Estimated by a model fitted to DFT

crystal & space group & case & method & remark & result \\
\hline
wurtzite AlN & P63mc & Ge on Al's site next to Mn on Al's site & surrogate HSE & - & binding energy E$_b$ for E$_F$ = E$_v$ + E$_g$/2 (positive if bound) 0.6 eV \\
wurtzite GaN & P63mc & Fe on Ga's site next to interstitial Co & ML-HSE & - & binding energy E$_b$ for $\mathrm{Fe_{Ga}}$ (q = -1) + $\mathrm{Co_{i}}$ (q = +1) ⇌ ($\mathrm{Fe_{Ga}}$–$\mathrm{Co_{i}}$) (q = 0) (positive if bound) 1.07 eV \\
monoclinic ZrO$_2$ & - & Ag dopant on a Zr site complexed with a Ba dopant on a Zr site & ML-HSE & - & binding energy E$_b$ for $\mathrm{Ag_{Zr}}$ (q = -3) + $\mathrm{Ba_{Zr}}$ (q = -2) ⇌ ($\mathrm{Ag_{Zr}}$–$\mathrm{Ba_{Zr}}$) (q = -5) (positive if bound) -0.6 eV \\
4H-SiC & - & Al dopant on a Si site complexed with a F dopant on a C site & ML-HSE & - & binding energy E$_b$ for $\mathrm{Al_{Si}}$ (q = -1) + $\mathrm{F_{C}}$ (q = +3) ⇌ ($\mathrm{Al_{Si}}$–$\mathrm{F_{C}}$) (q = +2) (positive if bound) 2.29 eV \\
2H-WS2 & P63/mmc & Cd on W's site next to interstitial Na & ML-predicted HSE & - & binding energy E$_b$ for E$_F$ = E$_v$ + E$_g$/2 (positive if bound) 1.04 eV \\
polar orthorhombic HfO$_2$ & - & interstitial Ti diffusion, charge state +3 & ML-estimated HSE & - & migration barrier 2.88 eV \\
ZrSiO4 & I41/amd & Ca migration by the interstitial mechanism, zircon-type, charge +2 & ML-HSE & - & migration barrier 0.27 eV \\
zinc-blende SiGe & F-43m & Sn on Ge's site next to interstitial O, an ordered alloy & ML-predicted HSE & - & binding energy E$_b$ for E$_F$ = E$_v$ + E$_g$/2 (positive if bound) 0.02 eV \\
beta-Ga$_2$O$_3$ & - & Cd dopant on a Ga site complexed with an In dopant on a Ga site & ML-HSE & shallow levels aren't counted & (+/0) donor level below the conduction band 3.62 eV \\
antiferrodistortive SrTiO$_3$ & - & Al dopant on a Sr site complexed with a Be dopant on a Sr site & ML-HSE & shallow levels aren't counted & (3+/2+) triple donor level above the valence band 0.37 eV \\
GaSb-I & - & Se dopant on a Sb site complexed with Co at an interstitial site & ML-predicted HSE & shallow levels aren't counted & (2+/0) transition level above the valence band 0.6 eV \\
zinc-blende CdTe & - & interstitial Hf diffusion, charge state +1 & estimated r²SCAN & - & migration barrier 1.31 eV \\
rock-salt MgO & - & Mg-vacancy-assisted migration of Mg-site Sb, charge state -1 & ML-predicted r²SCAN & - & migration barrier 2.59 eV \\
θ-Al2O3 & C2/m & As on O's site next to Fe on Al's site & ML-HSE & - & binding energy E$_b$ for $\mathrm{As_{O}}$ (q = 0) + $\mathrm{Fe_{Al}}$ (q = 0) ⇌ ($\mathrm{As_{O}}$–$\mathrm{Fe_{Al}}$) (q = 0) (positive if bound) 1.13 eV \\
diamond cubic Si & #227 & As on a lattice site complexed with Pd on a lattice site & ML-predicted HSE & - & binding energy E$_b$ for n-type limit, E$_F$ = E$_c$ (positive if bound) 0.89 eV \\
cubic GaAs & - & S dopant on an As site complexed with an Y dopant on a Ga site & ML-HSE & - & binding energy E$_b$ for E$_F$ = E$_v$ + E$_g$/2 (positive if bound) 0.33 eV \\
2H-MoS$_2$ & #194 & N dopant on a S site complexed with Mn at an interstitial site & ML-HSE & - & binding energy E$_b$ for $\mathrm{N_{S}}$ (q = -1) + $\mathrm{Mn_{i}}$ (q = +2) ⇌ ($\mathrm{N_{S}}$–$\mathrm{Mn_{i}}$) (q = +1) (positive if bound) 1.53 eV \\
zinc-blende ZnTe & - & interstitial Ta diffusion, charge state +1 & estimated r²SCAN & - & migration barrier 1.26 eV \\
InGaZnO$_4$ & #10 & K dopant on a Zn site complexed with a Ga vacancy defect, ordered alloy & surrogate HSE & - & binding energy E$_b$ for p-type limit, E$_F$ = E$_v$ (positive if bound) 1.5 eV \\
zircon-type HfSiO$_4$ & - & Ge dopant on a Si site complexed with an O vacancy defect & ML-HSE & - & binding energy E$_b$ for $\mathrm{Ge_{Si}}$ (q = -2) + $\mathrm{Vac_{O}}$ (q = 0) ⇌ ($\mathrm{Ge_{Si}}$–$\mathrm{Vac_{O}}$) (q = -2) (positive if bound) 1.63 eV \\
2H-WSe2 & P63/mmc & Be on W's site next to a vacancy of W & ML-predicted HSE & - & binding energy E$_b$ for $\mathrm{Be_{W}}$ (q = -1) + $\mathrm{Vac_{W}}$ (q = -1) ⇌ ($\mathrm{Be_{W}}$–$\mathrm{Vac_{W}}$) (q = -2) (positive if bound) 1.12 eV \\
zinc-blende GaP & - & Cl dopant on a P site complexed with a Ti dopant on a Ga site & ML-estimated HSE & - & binding energy E$_b$ for p-type limit, E$_F$ = E$_v$ (positive if bound) -0.5 eV \\
h-BN & #194 & Al dopant on a B site complexed with a Hf dopant on a B site & ML-HSE & - & binding energy E$_b$ for neutral defects (positive if bound) 0.66 eV \\
low quartz (SiO$_2$) & - & Sr dopant on a Si site complexed with an Y dopant on a Si site & surrogate HSE & - & binding energy E$_b$ for $\mathrm{Sr_{Si}}$ (q = -2) + $\mathrm{Y_{Si}}$ (q = -1) ⇌ ($\mathrm{Sr_{Si}}$–$\mathrm{Y_{Si}}$) (q = -3) (positive if bound) -1.21 eV \\